Estimated by a model fitted to DFT

## 4H-SiC (space group P6_3mc, hexagonal), Co_i-P_Si pair
ML-HSE06 results
remark: shallow levels aren't counted
transition level above valence band (+1/0): 2.42 eV

## diamond cubic Si (space group Fd-3m, cubic), N_i-Cr_i pair
ML-HSE06 results
remark: shallow levels aren't counted
transition level below conduction band (+1/0): 0.72 eV

## monoclinic HfO2 (space group P21/c), Be on Hf's site next to Ta on Hf's site
surrogate HSE06 results
remark: shallow levels aren't counted
transition level above valence band (+2/+1): 0.51 eV

## ZrO2 (space group P2_1/c, monoclinic), Ru diffusing interstitially, monoclinic, doubly positive
surrogate HSE06 results
migration barrier: 3.61 eV